{"compound": "ML MoSSe (S side down) contacted by Ta₂Se", "method": "ML-r²SCAN+rVV10", "unrelaxed W_sep [J/m^2]": 0.4}
{"compound": "monolayer PtS2 on VTe2", "method": "ML-r²SCAN+rVV10", "unrelaxed W_sep [J/m^2]": 0.3}
{"compound": "ML PtSe₂ contacted by Cr(100)", "method": "ML-r²SCAN+rVV10", "unrelaxed W_sep [J/m^2]": 4.2}
{"compound": "monolayer MoTe2 on Td-WTe2", "method": "ML-r²SCAN+rVV10", "unrelaxed W_sep [J/m^2]": 0.3}